ML-r2SCAN gives the largely disordered BeW–a-Al₂O₃ interface (remark: a learned potential made the glass) a rigid work of separation of 2.9 J m-2.